Estimates for ideal, clean interfaces

## P63/mmc Zr (0001) with a Pm-3m ZrIr3 (111) overlayer
ML-predicted r2SCAN+rVV10 results
W_sep: 5.2 J m⁻²